Properties predicted by machine learning for materials that may not exist (not first-principles results):

PdRuSc4 [P4/mmm], (100) face | ML-r²SCAN | E_vac − EF 3.16 eV